Surrogate-model predictions

| Crystal | Theory | Remark | Result |
|---|---|---|---|
| Ti<sub>2</sub>Se (100) on a Ba<sub>2</sub>HfS<sub>4</sub> (001) substrate | ML-estimated r2SCAN+rVV10 | this method failed a lab check: work of separation | work of separation (WoS) 1.21 J/m2 |
| PtIn<sub>2</sub> (111) on a MgBe<sub>2</sub>N<sub>2</sub> (0001) substrate | ML-estimated r2SCAN+rVV10 | this method failed a lab check: work of separation | work of separation (WoS) 0.46 J/m2 |
| K (100) on a Hf<sub>2</sub>Si (101) substrate | ML-estimated r2SCAN+rVV10 | - | work of separation (WoS) 0.76 J/m2 |
| P63/mmc Tb(10-11) on Fm-3m Al(111) | ML-estimated r2SCAN+rVV10 | - | work of separation (WoS) 2.45 J/m2 |
| BiOBr (001) on a Cu<sub>2</sub>ZnSnS<sub>4</sub> (001) substrate | ML-estimated r2SCAN+rVV10 | - | work of separation (WoS) 0.43 J/m2 |
| Zn (0001) on a BeAl<sub>2</sub>O<sub>4</sub> (101) substrate | ML-estimated r2SCAN+rVV10 | this method failed a lab check: a work of adhesion's change between two substrates | interfacial cleavage energy 0.68 J/m2 |
| Pt<sub>2</sub>Ge (10-11) on a RuSb<sub>2</sub> (010) substrate | ML-estimated r2SCAN+rVV10 | this method failed a lab check: work of separation | work of separation (WoS) 2.14 J/m2 |
| CoB (210) on a Li (100) substrate | ML-estimated r2SCAN+rVV10 | - | work of separation (WoS) 2.44 J/m2 |
| Cr<sub>2</sub>AlC (0001) on a LiGa (110) substrate | ML-estimated r2SCAN+rVV10 | - | work of separation (WoS) 3.22 J/m2 |
| BaB<sub>2</sub>Se<sub>6</sub> (001) on a CeO<sub>2</sub> (110) substrate | ML-estimated r2SCAN+rVV10 | - | work of separation (WoS) 0.42 J/m2 |
| NbAs (101) on a Ti<sub>2</sub>GaC (10-10) substrate | ML-estimated r2SCAN+rVV10 | - | work of separation (WoS) 1.78 J/m2 |
| CoGa (110) on a Mg<sub>2</sub>NF (001) substrate | ML-estimated r2SCAN+rVV10 | this method failed a lab check: work of separation | work of separation (WoS) 1.23 J/m2 |
| Fe(110) on VSi-ended V3Si(001) (A15 structure) | ML-estimated r2SCAN+rVV10 | this method has passed no lab check, and failed one on pairs that react | interfacial cleavage energy 4.7 J/m2 |
| I4/mmm Pt2Si(101) on F-43m BN(110) | ML-estimated r2SCAN+rVV10 | this method failed a lab check: work of separation | work of separation (WoS) 1.41 J/m2 |
| Al (110) on a SnO<sub>2</sub> (110) substrate | ML-estimated r2SCAN+rVV10 | this method failed a lab check: work of separation | work of separation (WoS) 2.09 J/m2 |
| Cmc21 ZrGeTe4(010) on Pnma La2TiO5(001) | ML-estimated r2SCAN+rVV10 | - | work of separation (WoS) 0.66 J/m2 |
| HfSiS (001) on a TaAs (001) substrate | ML-estimated r2SCAN+rVV10 | - | work of separation (WoS) 3.19 J/m2 |
| WC (10-10) on a Ti<sub>2</sub>AlN (0001) substrate | ML-estimated r2SCAN+rVV10 | - | work of separation (WoS) 6.49 J/m2 |
| ZrTe<sub>3</sub> (10-1) on an YScO<sub>3</sub> (100) substrate | ML-estimated r2SCAN+rVV10 | this method failed a lab check: work of separation | work of separation (WoS) 0.93 J/m2 |
| TiRe (100) on a Ti<sub>8</sub>C<sub>5</sub> (01-12) substrate | ML-estimated r2SCAN+rVV10 | - | work of separation (WoS) 6.41 J/m2 |
| BeO (11-20) on a CsAu (110) substrate | ML-estimated r2SCAN+rVV10 | - | work of separation (WoS) 0.37 J/m2 |
| TmIn<sub>3</sub> (100) on a ScPtSb (110) substrate | ML-estimated r2SCAN+rVV10 | this method failed a lab check: work of separation | work of separation (WoS) 1.92 J/m2 |
| ThSe (100) on a Mo<sub>2</sub>N (001) substrate | ML-estimated r2SCAN+rVV10 | - | work of separation (WoS) 2.31 J/m2 |
| TmMg (100) on a RuAl (100) substrate | ML-estimated r2SCAN+rVV10 | - | work of separation (WoS) 4.51 J/m2 |